# Machine-learning estimates (not simulated directly)

ML-r²SCAN with HSE06 band edges run on Sr₃WN₄ (space group Pmn2₁, orthorhombic), C_N defect (remark: further charges may be stable) finished: (−/0) thermodynamic transition level above the valence band edge = 1.5 eV
ML-HSE06 run on Ca2ScSbO6 (space group P21/c), C on Sb's site (remark: further charges may be stable) finished: (−/0) thermodynamic transition level above the valence band edge = 1.5 eV
ML-r²SCAN+rVV10 with HSE06 band edges run on ordered SiSe₀.₅S₁.₅ (space group Cm, monoclinic), As_Se defect (remark: further charges may be stable) finished: (−/0) thermodynamic transition level above the valence band edge = 2.1 eV
ML-r²SCAN+rVV10 with HSE06 band edges run on Ag2ZnSnTe4 (space group I-4), Li on Zn's site (remark: further charges may be stable) finished: (−/0) thermodynamic transition level above the valence band edge = 0.0 eV
ML-r²SCAN with HSE06 band edges run on Ba₂Al₂Te₅ (space group C2/c, monoclinic), Te_Al defect (remark: further charges may be stable) finished: (−/0) thermodynamic transition level above the valence band edge = 1.0 eV
ML-HSE06 run on BeSiAs₂ (space group Pna2₁, orthorhombic), C_As defect (remark: further charges may be stable) finished: (−/0) thermodynamic transition level above the valence band edge = 0.0 eV
ML-r²SCAN with HSE06 band edges run on ordered BeTe₀.₅S₀.₅ (space group I4̄2d, tetragonal), Ca_Be defect (remark: further charges may be stable) finished: (−/0) thermodynamic transition level above the valence band edge = 3.1 eV
ML-HSE06 run on BiB₂Se₆ (space group P2₁/c, monoclinic), Be_B defect (remark: further charges may be stable) finished: (−/0) thermodynamic transition level above the valence band edge = 0.2 eV